Values estimated by a neural network for known or invented materials (not first-principles results):

When amorphous Nb0.6Sn0.4O1.4N0.6 on 4H-SiC is calculated with ML-r²SCAN with hybrid band edges (remark: a learned potential made the glass; this method failed a lab check), the conduction band offset E_c(Nb0.6Sn0.4O1.4N0.6) − E_c(4H-SiC) is -0.8 eV.
When an a-Si0.6Sc0.4O1.8/monolayer MoS2 stack is calculated with ML-r²SCAN with hybrid band edges (remark: a learned potential made the glass; this method failed a lab check), the conduction band offset E_c(Si0.6Sc0.4O1.8) − E_c(MoS2) is 2.7 eV.
When an a-Nb2Ti2O9/SiGe stack is calculated with ML-r²SCAN with hybrid band edges (remark: a learned potential made the glass; this method failed a lab check), the conduction band offset E_c(Nb2Ti2O9) − E_c(SiGe) is 0.5 eV.
When an a-Si2Pr2O7/GaN stack is calculated with ML-r²SCAN with hybrid band edges (remark: a learned potential made the glass; this method failed a lab check; 4f levels left out), the conduction band offset E_c(Si2Pr2O7) − E_c(GaN) is 2.7 eV.
When an a-Al0.9Si0.1N1.03/monolayer MoTe2 stack is calculated with ML-r²SCAN with hybrid band edges (remark: a learned potential made the glass; this method failed a lab check), the conduction band offset E_c(Al0.9Si0.1N1.03) − E_c(MoTe2) is 1.1 eV.
When amorphous Zr0.6Sc0.4O1.8 on Si is calculated with ML-r²SCAN with hybrid band edges (remark: a learned potential made the glass; this method failed a lab check), the conduction band offset E_c(Zr0.6Sc0.4O1.8) − E_c(Si) is 1.3 eV.
We ran ML-r²SCAN with hybrid band edges on an a-Al0.5Hf0.5O1.5N0.17/InGaAs2 stack (remark: a learned potential made the glass; this method failed a lab check) and found that its conduction band offset E_c(Al0.5Hf0.5O1.5N0.17) − E_c(InGaAs2) is 2.9 eV.
We ran ML-r²SCAN with hybrid band edges on amorphous B0.8Ti0.2O1.6 on InP (remark: a learned potential made the glass; this method failed a lab check) and found that its conduction band offset E_c(B0.8Ti0.2O1.6) − E_c(InP) is 2.8 eV.
When an a-Al0.6La0.4O1.5/monolayer MoSe2 stack is calculated with ML-r²SCAN with hybrid band edges (remark: a learned potential made the glass; this method failed a lab check), the conduction band offset E_c(Al0.6La0.4O1.5) − E_c(MoSe2) is 2.8 eV.
When an a-Ta0.9Tm0.1O2.06N0.23/GaN stack is calculated with ML-r²SCAN with hybrid band edges (remark: a learned potential made the glass; this method failed a lab check; 4f levels left out), the conduction band offset E_c(Ta0.9Tm0.1O2.06N0.23) − E_c(GaN) is 1.1 eV.
When an a-Ba0.6Si0.4O1.4/AlGaAs2 stack is calculated with ML-r²SCAN with hybrid band edges (remark: a learned potential made the glass; this method failed a lab check), the conduction band offset E_c(Ba0.6Si0.4O1.4) − E_c(AlGaAs2) is 1.5 eV.
When an a-Si0.6Zr0.4O1.71N0.19/4H-SiC stack is calculated with ML-r²SCAN with hybrid band edges (remark: a learned potential made the glass; this method failed a lab check), the conduction band offset E_c(Si0.6Zr0.4O1.71N0.19) − E_c(4H-SiC) is 1.5 eV.
We ran ML-r²SCAN with hybrid band edges on an a-SiO1.71N0.19/Ge stack (remark: a learned potential made the glass; this method failed a lab check) and found that its conduction band offset E_c(Si1O1.71N0.19) − E_c(Ge) is 4.2 eV.
We ran ML-r²SCAN with hybrid band edges on an a-Ga0.8Tb0.2O1.5/GaN stack (remark: a learned potential made the glass; this method failed a lab check; 4f levels left out) and found that its conduction band offset E_c(Ga0.8Tb0.2O1.5) − E_c(GaN) is 0.6 eV.
We ran ML-r²SCAN with hybrid band edges on an a-Al0.7Ge0.3O1.65/4H-SiC stack (remark: a learned potential made the glass; this method failed a lab check) and found that its conduction band offset E_c(Al0.7Ge0.3O1.65) − E_c(4H-SiC) is 0.5 eV.
When an a-Nb0.9Sm0.1O1.75N0.44/4H-SiC stack is calculated with ML-r²SCAN with hybrid band edges (remark: a learned potential made the glass; this method failed a lab check; 4f levels left out), the conduction band offset E_c(Nb0.9Sm0.1O1.75N0.44) − E_c(4H-SiC) is -0.6 eV.
We ran ML-r²SCAN with hybrid band edges on an a-Zn0.6Ta0.4O1.6/Si stack (remark: a learned potential made the glass; this method failed a lab check) and found that its conduction band offset E_c(Zn0.6Ta0.4O1.6) − E_c(Si) is 0.7 eV.
When amorphous La0.9Hf0.1O1.13N0.28 on GaN is calculated with ML-r²SCAN with hybrid band edges (remark: a learned potential made the glass; this method failed a lab check), the conduction band offset E_c(La0.9Hf0.1O1.13N0.28) − E_c(GaN) is 1.0 eV.
We ran ML-r²SCAN with hybrid band edges on an a-TaO1.52N0.65/monolayer WSe2 stack (remark: a learned potential made the glass; this method failed a lab check) and found that its conduction band offset E_c(Ta1O1.52N0.65) − E_c(WSe2) is 0.0 eV.
When amorphous Y0.8La0.2O2.06N0.23 on 4H-SiC is calculated with ML-r²SCAN with hybrid band edges (remark: a learned potential made the glass; this method failed a lab check), the conduction band offset E_c(Y0.8La0.2O2.06N0.23) − E_c(4H-SiC) is 0.1 eV.
We ran ML-r²SCAN with hybrid band edges on an a-Ti0.7Si0.3O2/Si stack (remark: a learned potential made the glass; this method failed a lab check) and found that its conduction band offset E_c(Ti0.7Si0.3O2) − E_c(Si) is 0.5 eV.
We ran ML-r²SCAN with hybrid band edges on an a-Sc0.8Al0.2O1.5/SiGe stack (remark: a learned potential made the glass; this method failed a lab check) and found that its conduction band offset E_c(Sc0.8Al0.2O1.5) − E_c(SiGe) is 2.2 eV.
We ran ML-r²SCAN with hybrid band edges on amorphous La0.8Y0.2O1.5 on monolayer MoSe2 (remark: a learned potential made the glass; this method failed a lab check) and found that its conduction band offset E_c(La0.8Y0.2O1.5) − E_c(MoSe2) is 3.4 eV.
We ran ML-r²SCAN with hybrid band edges on an a-Si0.7Ba0.3O1.03N0.44/3C-SiC stack (remark: a learned potential made the glass; this method failed a lab check) and found that its conduction band offset E_c(Si0.7Ba0.3O1.03N0.44) − E_c(3C-SiC) is 2.9 eV.